# ML estimates for known or invented materials

[ML-r²SCAN+U] Ni7Fe22O40 (Ibam), at 300 K: κ_lat without phonon-isotope scattering = 12.3 W m-1 K-1
[ML-r2SCAN meta-GGA] K2CdPH (I4/mmm): mean κ_lat at 300 K with no phonon–isotope scattering (r2SCAN phonon BTE) = 1.59 W m-1 K-1
[ML-r2SCAN meta-GGA] SrAg2Se2 (I4/mmm), temperature: 300: mean κ_lat at 300 K with no phonon–isotope scattering (r2SCAN phonon BTE) = 0.52 W m-1 K-1
[ML-r2SCAN meta-GGA] Sc₃Ga₂AgS₈ (P3̄m1, no. 164), for T = 300 K: κ_lat without phonon-isotope scattering = 1.99 W m-1 K-1
[ML-r²SCAN+rVV10] BaSr₂Bi₂ (P3̄m1, no. 164), for T = 300 K: κ_lat without phonon-isotope scattering = 1.66 W m-1 K-1
[ML-r2SCAN meta-GGA] BaMg₂OsH₈ (P4₂/mmc, no. 131), for T = 300 K: κ_lat without phonon-isotope scattering = 5.4 W m-1 K-1
[ML-r2SCAN meta-GGA] Ba₄InTaO₈ (Cmmm, no. 65), for T = 300 K: κ_lat without phonon-isotope scattering = 3.4 W m-1 K-1
[ML-r²SCAN+rVV10] La₃YS₆ (R3̄, no. 148), for T = 300 K: κ_lat without phonon-isotope scattering = 3.7 W m-1 K-1